Surrogate-model predictions for known or invented materials (not calculations).

According to ML-r²SCAN with HSE06's shift, amorphous titanium tellurium oxide (Ti0.89Te0.11O2) (remark: a learned potential made the glass; this method failed a lab check) has a n at 633 nm of 2.41.
At the ML-r²SCAN+U shifted to the HSE06 gap level, MnReF6 in Pna21 shows a threshold energy for direct absorption of 1 per micrometer of 3.7 eV.
At the ML-r2SCAN level, Mn4Au2CSb in P-3m1 shows a universal anisotropy of 0.3.
According to ML-r²SCAN+rVV10, Ba3La3Bi14Pt4 in R-3 has a density of 10 g/cc.
At the ML-r2SCAN level, La3AlC in Pm-3m shows a density of 5.4 g/cc.
According to ML-r²SCAN+U, CuYF6 in R-3 has an energy separation to the next conduction band of the same spin of 0.0 eV.
At the ML-r²SCAN+rVV10 level, P-4m2 AlInP2(001) [zincblende (100)] on Fm-3m Li2S(110) shows an interface dipole Δ of 0.6 eV.
At the ML-r²SCAN+rVV10 level, R-3m RbLaO2(10-14) on I-42d CdGeAs2(101) shows an interface dipole Δ of -2.0 eV.
According to ML-r2SCAN, YAg6Sn6 in Immm has an absorptive part of the interband relative permittivity at 0.5 eV of 101.
According to ML-r2SCAN, CaHfPd6 in P4/mmm has an absorptive part of the interband relative permittivity at 0.75 eV of 13.
At the ML-r²SCAN with HSE06 band edges level, N on Ga's site in GaN in P42/mnm (in the growth that favours it most) (remark: further charges may be stable) shows a formation energy in the +2 charge state with the Fermi level at the valence band maximum of 6.2 eV.
According to ML-r²SCAN+U+rVV10 shifted to the HSE06 gap, MnH10C8O12 in P-1 has a birefringence at 589 nm of 0.5.
According to ML-r2SCAN, Ca2O6Ge3 in P-62m has a V/N of 14 A^3/atom.
At the ML-r²SCAN + SOC level, Sr2Sm2O5 in P21/c (remark: 4f levels left out) shows a r2SCAN band gap with spin-orbit coupling of 3.9 eV.
According to ML-r2SCAN, YMgRh4Sb2 in P4/mmm has a v_F,rms of 4.3 ×10⁵ m/s.
According to ML-r2SCAN, Ir6Zn3Sn2B2 in P-62m has a resistivity–mean free path product along the best axis of 13 ×10⁻¹⁶ Ω m².
According to ML-r2SCAN, Ni7Nb in R-3m has an elastic stiffness C44 of 93 GPa.
According to ML-r2SCAN, La3TiAl8 in Cmmm has an elastic stiffness C13 of 46 GPa.
According to ML-r²SCAN+rVV10, Tl2SrInCl5 in Cmc21 has a m_dh* of 2.6 m_e.
At the ML-r2SCAN level, LaNiPdSnP in P4/nmm shows a reflectivity at the dip wavelength of 40 %.
According to ML-r2SCAN, Sr2Ag3Al4Sn in P-4m2 has a sound velocity v_T (shear mode) of 2.3 km s⁻¹.
According to ML-r2SCAN, BaAlGa3 in I-4m2 has an absorptive part of the interband relative permittivity at 0.5 eV of 43.
According to ML-r2SCAN, C12H8Cl5VO in P-1 has a non-SOC r2SCAN band gap of 1.3 eV.
At the ML-r²SCAN shifted to the HSE06 gap + SOC level, TlSbF4 in P21/m shows a birefringence in the long-wavelength limit of 0.09.